Throughout this document, values are a machine-learned model's estimates of what the named functional would produce, not calculations or measurements. Some random noise has been added.

The value we adopt for the estimated r²SCAN interfacial segregation energy (energy at the preferred interface site, taking the semiconductor interior as zero) of the Zn_i defect located at the Ge(111)/TiCu$_2$Al (relaxed from COD 1541231) boundary (remark: an idealized interface) is -1.66 eV.
In the estimated r²SCAN description of an interstitial copper atom at the a-HfTiO$_4$/Si(001) interface (remark: an idealized interface; a learned potential made the glass), the segregation energy (best interface site versus semiconductor bulk, negative values favour pile-up) is -0.28 eV.
For the segregation energy per atom (most stable interface position minus a position inside the semiconductor) of an interface between TaRh$_3$ (relaxed from COD 1537859) and Si(110) containing substitutional phosphorus (remark: an idealized interface), estimated r²SCAN yields -1.21 eV.
The table lists the estimated r²SCAN solute segregation energy (energy with the dopant at its preferred interface site less that with it in the semiconductor) for an interface between In and Ge(111) containing an extra carbon atom between lattice sites (remark: an idealized interface) as -1.9 eV.
Result for an interface between Ca and SiGe(001) containing an interstitial vanadium atom (remark: an idealized interface), estimated r²SCAN level, segregation energy per dopant atom: -1.1 eV.
